crystal & symmetry & case & functional & remark & result \\
\hline
monoclinic Zn$_3$SiHg$_3$Br$_4$Cl$_{12}$ & #8 & - & ML-r²SCAN+rVV10 & - & hole mass 4.4 m_e \\
Na$_3$OCl (100) (Pm$\bar{3}$m) covered by BaS (100) (Fm$\bar{3}$m) & - & - & ML-r²SCAN+rVV10 with HSE06 band edges & - & valence offset (film less substrate) 0.49 eV \\
Tl2PtCl6(111) (Fm-3m)/InAs(110) (F-43m) heterojunction, lattice match 2 & - & - & ML-r²SCAN+rVV10 with HSE06 band edges & - & valence offset (film less substrate) -1.79 eV \\
a-Mg$_{0.39}$Al$_{0.27}$Ta$_{0.25}$Si$_{0.09}$O$_{1.6}$ & - & - & ML-r²SCAN & a learned potential made the glass & predicted gap with tail states 4.03 eV \\
monoclinic V$_4$MgO$_{10}$ & #6 & - & ML-r²SCAN+U & - & hole mass 7.7 m_e \\
triclinic Ge$_3$H$_3$Br$_2$Cu$_2$N$_3$ & #1 & - & ML-r²SCAN+rVV10 & - & hole mass 2.13 m_e \\
SrTiO3/K0.5Ag0.5Nb0.75Sb0.25O3 on PrScO3(001) & - & - & an ML model of a dielectric-dependent hybrid + spin-orbit coupling & this method failed a lab check & hole barrier from the first layer into the second 0.20 eV \\
hexagonal RbOH & #194 & (10$\bar{1}$0) face, from the bulk band edges & ML-r²SCAN & - & ionization energy 3.75 eV \\